Na2BeSiSe4 (Pc), at 300 K
functional: ML-r²SCAN
phonon thermal diffusivity D$_{ph}$: 0.8 mm²/s

Ga2CrMoO6 (C2/c), (100) surface, from the bulk band edges
functional: ML-r2SCAN+U
EA: 4.1 eV

rhombohedral CuHAsO$_4$ (R$\bar{3}$)
functional: ML-r2SCAN and HSE06
total infrared intensity: 5017 km/mol

trigonal LiWSbO$_6$ (P312)
functional: ML-r2SCAN with spin–orbit coupling
r2SCAN band gap with spin-orbit coupling: 2.7 eV